Approximate values: calculated results with some random noise added.

Evaluating the free energy of segregation to grain boundaries for the Sn impurity in Au at T = 500 K with approximate r2SCAN meta-GGA gives about -0.41 eV.
Estimated free energy of segregation to grain boundaries for Cu in Al at 600 K (approximate r2SCAN meta-GGA): -0.42 eV.
The approximate r2SCAN meta-GGA value of the free energy of segregation to grain boundaries for the Li impurity in Ag at T = 500 K is -0.06 eV.
Approximate r2SCAN meta-GGA predicts the free energy of segregation to grain boundaries for the Be impurity in Ta at T = 650 K to be -2.94 eV.
With exchange and correlation described by approximate r2SCAN meta-GGA, the free energy of segregation to grain boundaries for the Ge impurity in Rh at T = 850 K is -0.42 eV.
For the Ti impurity in Co at T = 650 K, the approximate r2SCAN meta-GGA free energy of segregation to grain boundaries is -0.6 eV.
Note on Sn solute in hcp Co at 700 K: free energy of segregation to grain boundaries with approximate r2SCAN meta-GGA is about -0.3 eV.
This section concerns the P impurity in Au at T = 450 K, whose free energy of segregation to grain boundaries in approximate r2SCAN meta-GGA is about -0.83 eV.
